Machine-learning estimates, not calculations

- monoclinic hafnium dioxide (space group P21/c, no. 14), Cr_i-Mg_Hf pair: estimated HSE06 association energy ((Mg_Hf-Cr_i)^× formed from Mg_Hf′′ + Cr_i^••, positive if bound) 1.96 eV
- sapphire (aluminium oxide), C_i-Zr_Al pair: surrogate HSE06 association energy (E_F = E_v + E_g/2, positive if bound) 0.93 eV
- 3C-carborundum (space group F-43m, no. 216), V_Si-Sc_C pair: ML-predicted HSE06 (remark: shallow levels aren't counted) E(+2/+1) - E_VBM 0.12 eV